Predictions of a model fitted to DFT for materials that may not exist (not first-principles results)

Calculations on a-Si-Al-Y-La-O (cation ratio Si:Al:Y:La = 34:25:24:17) with ML-DFT (r2SCAN) (remark: a learned potential made the glass) yield an estimated bandgap energy with band tails included of 4.5 eV.

With an ML model of a learned potential, we obtain for a-Si-Mg-Ta-O (cation ratio Si:Mg:Ta = 47:43:10) a density of 3.3 g cm⁻³.

With ML-r²SCAN with HSE06's shift, we obtain for a-Si₂₈.₄Al₈.₂Ca₄.₅O₂₉.₄N₂₉.₄ (remark: a learned potential made the glass; this method failed a lab check) an estimated Tauc band gap of 5.1 eV.

With ML-r²SCAN with HSE06 band edges, we obtain for a native Li interstitial in LiTaWN₄ [Pmn2₁, orthorhombic] (remark: further charges may be stable) a (+1/0) CTL above the VBM of 2.3 eV.

Calculations on the (11-20) surface of UNi₃B₂ [P6/mmm, hexagonal] with ML-DFT (r2SCAN) yield a surface energy γ of 2.2 J/m2.

Calculations on a Si dopant on a vanadium site in V₂O₃(SeO₃)₂ [P2₁/c, monoclinic] with ML-r²SCAN+rVV10 with HSE06 band edges (remark: further charges may be stable) yield a (0/−1) CTL above the VBM of 1.7 eV.

With ML-DFT (r2SCAN), we obtain for a Ti₃Pt₅/Ge(110) Schottky junction a specific interface energy γi of 0.7 J/m2.

With ML-DFT (r2SCAN), we obtain for a Ti₃Pt/Ge(110) Schottky junction a specific interface energy γi of 0.2 J/m2.

Calculations on the (10-11) surface of Ca3N2 [R-3c] (from the bulk band edges) with ML-DFT (r2SCAN) yield an ionization potential of 2.9 eV.

With ML-DFT (r2SCAN), we obtain for the (100) surface of AlLaBi₃Os₂AgS [P4/nmm, tetragonal] an electron work function of 4.1 eV.

With ML-DFT (r2SCAN), we obtain for the (001) surface of CoPt₉Zn₂ [P4/mmm, tetragonal] an electron work function of 4.9 eV.

Calculations on a neutral Zr vacancy in Zr2Pt2Pd [C2/c] (Zr-rich) with ML-DFT (r2SCAN) yield an energy of formation of 3.1 eV.

With ML-hybrid DFT (HSE06), we obtain for zinc selenite (ZnSeO₃) [Pbca, orthorhombic] an estimated VBM–CBM gap of 5.6 eV.

Calculations on Tl3Mg2ZnF9 [P1] with ML-DFT (r2SCAN) yield an effective mass of holes of 2.3 mₑ.

Calculations on a-Zn-W-Sn-In-O (cation ratio Zn:W:Sn:In = 38:23:21:18) with ML-DFT (r2SCAN) (remark: a learned potential made the glass) yield a static dielectric constant of 15.

With ML-vdW-DF-cx, we obtain for the (001) surface of ThTe3 [P21/m] a surface energy γ of 0.1 J/m2.

With ML-r²SCAN+rVV10 with HSE06 band edges, we obtain for Fm-3m CaF2(111) on Fm-3m LiI(100), fit 2 a band offset VBM(CaF₂) − VBM(LiI) of -4.3 eV.

Calculations on Te on Ge's site in Ag2ZnGeSe4 [I-4] with ML-r²SCAN with HSE06 band edges (remark: further charges may be stable) yield a (0/−1) CTL above the VBM of 1.3 eV.

Calculations on an Y-on-S antisite in NaY₄V₃NiS₇ [Pm-3m, cubic] with ML-r²SCAN+rVV10 with HSE06 band edges (remark: further charges may be stable) yield a (+1/0) CTL above the VBM of 0.8 eV.

Calculations on Be₆BN₄ [P4₂/nmc, tetragonal] with ML-DFT (r2SCAN) yield a bulk modulus K of 221 GPa.

Calculations on BiAuHfTe4 [P63mc] with ML-r²SCAN+rVV10 yield a modulus of rigidity (G) of 17 GPa.

With ML-DFT (r2SCAN), we obtain for iron-nickel-molybdenum-boron metallic glass (33 at.% Fe, 23 at.% Ni, 11 at.% Mo and 33 at.% B) (remark: a learned potential made the glass) a density of 7.7 g cm⁻³.

Calculations on Zr2Sc2Pt [C2/c] with ML-DFT (r2SCAN) yield a plasma energy of 2.2 eV.

With ML-RPBE, we obtain for the (0001) surface of Ta₂NiS₆ [P-3m1, trigonal] a C adsorption energy (RPBE) of 4.4 eV.

Calculations on Sr₉Zn₁₇CdO₂₇ [R3m, rhombohedral] with ML-DFT (r2SCAN) yield a modulus of rigidity (G) of 40 GPa.

Calculations on LiAg₅I₆ [P3m1, trigonal] with ML-DD-RSH-CAM with spin-orbit coupling yield an estimated VBM–CBM gap of 3.5 eV.

With ML-r²SCAN+rVV10, we obtain for amorphous B46Si39Mg9P6 oxide (remark: a learned potential made the glass) a density of 2.1 g cm⁻³.

Calculations on paired Ca-on-Sr and Sr-on-Ca antisites in Sr₄CaGe₃ [I4/mcm, tetragonal] (charge: 0) with ML-DFT (r2SCAN) yield a close anti-site pair energy of 0.2 eV.

Calculations on the (10-14) surface of TiNi₂Mo₂C₃ [R-3m, rhombohedral] with ML-r²SCAN+rVV10 yield a surface energy γ of 2.3 J/m2.

Calculations on a Nb dopant on a U site in potassium uranate (K₂UO₄) [I4/mmm, tetragonal] with ML-DD-RSH-CAM (remark: further charges may be stable) yield a (0/−1) CTL above the VBM of 3.0 eV.

With ML-r²SCAN with hybrid band edges, we obtain for a Ge channel with an a-AlN dielectric (remark: a learned potential made the glass; this method failed a lab check) a ΔEc (AlN relative to Ge) of 1.6 eV.

Calculations on Mg₂SeS [Pnma, orthorhombic] with ML-DD-RSH-CAM with spin-orbit coupling yield an estimated VBM–CBM gap of 4.5 eV.